These calculated values have been blurred a little, so none is exact

Substitutional O on the N site with one O atom in place of a host N atom as its nearest neighbour in wurtzite AlN was studied in approximate HSE06, where its binding energy when E_F lies at mid-gap equals -0.37 eV. Within approximate HSE06, substitutional Si on the Ga sublattice paired with a H_i interstitial in zinc-blende GaP is found to have a binding energy evaluated at mid-gap of 0.74 eV. The B_Ge-V_Si pair in SiGe, ordered as zinc blende (the real alloy is random) was studied in approximate HSE06, where its pair binding energy at total charge 0 equals 0.34 eV. Within approximate HSE06, C on Al's site next to Y on Al's site in α-Al2O3 is found to have a 0/-1 charge-state transition energy above the VBM of 5.15 eV. Within approximate HSE06, carbon replacing a gallium atom paired with indium on the gallium site in wurtzite GaN is found to have a fixed-charge binding energy for C_Ga(+1) + In_Ga(0) → C_Ga–In_Ga(+1) of 0.31 eV. Within approximate HSE06, a fluorine atom at an interstitial site beside strontium in place of one hafnium atom in monoclinic HfO2 (space group P21/c) (remark: Sr_Hf–F_i(-1) can rearrange into a lower defect; the host may rearrange around Sr_Hf–F_i(-1); Sr_Hf–F_i can rearrange into a lower defect) is found to have a depth of the -1/-3 level below the CBM of 3.08 eV. Antimony replacing a silicon atom paired with tellurium on the silicon site in diamond cubic Si (space group Fd-3m) was studied in approximate HSE06, where its binding energy (positive if they attract) (Sb_Si(+1) + Te_Si(0) → Sb_Si–Te_Si(+1)) equals 0.49 eV. An empty Zr lattice site adjacent to a vacancy on the O sublattice in monoclinic ZrO2 (space group P21/c) was studied in approximate HSE06 (remark: v_Zr can rearrange into a lower defect), where its pair binding energy (v_O(+2) + v_Zr(-4) → v_O–v_Zr(-2)) equals 3.2 eV. Within approximate HSE06, Al on Si's site next to P on Si's site in 3C-SiC is found to have a binding energy (positive if they attract) (Al_Si(-1) + P_Si(+1) → Al_Si–P_Si(0)) of -0.05 eV. The Sn-on-Ga substitution with Sn occupying one Ga site as its nearest neighbour in β-Ga2O3 was studied in approximate HSE06, where its binding energy with the Fermi level at the conduction band's bottom equals -0.39 eV. The H_i defect immediately neighbouring a vacancy left by a missing O atom in α-quartz SiO2 was studied in approximate HSE06, where its binding energy (positive if they attract) (v_O(0) + H_i(+1) → v_O–H_i(+1)) equals 1.2 eV. Within approximate HSE06, interstitial N in the -3 charge state in LiTaO3 (rhombohedral) is found to have a migration energy (in all three dimensions) of 1.2 eV.